Values estimated by a neural network (not first-principles results)

Rb$_2$SrPaNb$_3$O$_{12}$ in No. 2
functional: ML-DFT-r2SCAN
predicted electronic band gap: 3.6 eV

Lu$_6$SO$_{12}$(0001) surface in No. 148
functional: ML-DFT-r2SCAN
ionisation energy: 6.1 eV

single-layer BiOCl in contact with NiAl(110)
functional: ML-r2SCAN+rVV10 with HSE06 band edges
remark: this method failed a lab check
φ$_{Bn}$: 0.0 eV

Sr$_2$(HF$_2$)(PF$_6$)F$_2$ in No. 2
functional: ML-DFT-r2SCAN
formation energy: -3.3 eV per atom

Sc10Ag3Pd3 in Fm-3m
functional: ML-DFT-r2SCAN
room-temperature resistivity: 198 micro-ohm cm

interface between K(110) and Al$_2$O$_3$(11$\bar{2}$0) (corundum type)
functional: ML-r2SCAN+rVV10
remark: this method failed a lab check
work of separation W$_{sep}$: 0.6 J/m²

Pr$_3$Ni$_2$Sc$_2$ in No. 8
functional: ML-DFT-r2SCAN
formation energy: -0.2 eV per atom

interface between NiAl(110) and SiO$_2$(0001) (quartz type)
functional: ML-r2SCAN+rVV10 with HSE06 band edges
φ$_{Bn}$: 2.8 eV

La$_3$AlO$_6$(010) surface in No. 36, from the bulk band edges
functional: ML-DFT-HSE06
ionisation energy: 6.3 eV

amorphous P45Ga36Sr19 oxide
functional: ML-r2SCAN+rVV10
remark: a learned potential made the glass
formation energy: -2.5 eV per atom

RbCd(OCN)$_3$(010) surface in No. 14
functional: ML-DFT-r2SCAN
ionisation energy: 6.1 eV

interface between Ru(0001) and molybdenum disilicide-type MoSi$_2$(101)
functional: ML-r2SCAN+rVV10
remark: this method failed a lab check
work of separation W$_{sep}$: 4.7 J/m²